Estimates from a network trained on simulations (not calculations).

rhombohedral TlH3Br4 (space group #167), 300 K | ML-r²SCAN+rVV10 | thermal-conductivity-weighted median phonon lifetime: 3.18 ps